Surrogate-model predictions

formula	case	theory	remark	(+5/+7) charge transition level above the VBM [eV]
ferroelectric orthorhombic hafnium dioxide	vanadium interstitial neighboring a Te-for-O substitution	ML-estimated HSE	shallow levels aren't counted	0.74